Throughout this document, values are a machine-learned model's estimates of what the named functional would produce, not calculations or measurements. Some random noise has been added.

Evaluating the Eb (neutral defects, positive means attraction) for interstitial Ag next to interstitial B in diamond cubic Si (Fd-3m) with ML-HSE06 gives 1.1 eV.
With exchange and correlation described by ML-HSE06, the binding energy (positive if they attract) (between neutral defects) for the ($\mathrm{S_{O}}$ + $\mathrm{H_{i}}$) complex in monoclinic ZrO$_{2}$ is 0.5 eV.
At the ML-r2SCAN+rVV10 level, the impurity-modified work of separation for the Ta(110)/N-terminated Ta$_2$N($\bar{1}$2$\bar{1}$1) interface after the addition of 9.8e14 O atoms per square centimetre (remark: this method has passed no lab check, and failed one on pairs that react) is 2.4 J/m^2.
System: a Mg–N defect pair (Mg_Si–N_i) in Si; functional: ML-HSE06; binding energy (positive if they attract) (between neutral defects): 2.0 eV.
The ML-HSE06 pairwise binding energy for one vanadium atom adsorbed on the sheet directly beside an extra Sc atom on the monolayer in ML MoTe$_2$ (remark: all defects neutral) is about 2.5 eV.
The ML-HSE06 functional places the association energy (neutral pair from neutral constituents, positive if bound) for the $\mathrm{Ca_{Si}}$-$\mathrm{Sb_{Si}}$ associate in diamond cubic Si (Fd$\bar{3}$m, no. 227) at 1.4 eV.
The ML-r2SCAN+rVV10 value of the work of separation (relaxed separated slabs minus the joined interface, per unit area, with the impurity on its preferred side) for Ag(001) bonded to SnO$_2$(101) with 13.5 Cl atoms per square nanometre in between (remark: this method failed a lab check: a work of adhesion's change between two substrates) is about 0.5 J/m^2.
Estimated binding energy E_b (positive if bound) for neutral defects for Ta on Si's site next to interstitial Co in zinc-blende SiGe (F-43m, an ordered alloy) (ML-HSE06): about 1.9 eV.
Question: For an interstitial Pd atom added to a vacancy whose nearest neighbours include four Te in diamond cubic Si (Fd-3m), what is the trap binding energy (last interstitial only, all species neutral, positive if trapped) in ML-HSE06? Answer: 0.5 eV.
What does ML-r2SCAN+rVV10 give for the relaxed work of separation of the Mg(0001)/Hf-terminated SrHfO$_3$(101) boundary decorated with C at an areal density of 9.8 nm^-2 (remark: this method failed a lab check: a work of adhesion's change between two substrates)? 0.91 J/m^2.
We consider an extra Fe atom between lattice sites at the plane of contact between NbH$_2$ (relaxed from COD 9009022) and Si(110) (remark: an idealized interface), for which the ML-r2SCAN segregation energy per atom (most stable interface position minus a position inside the semiconductor) is about -2.3 eV.
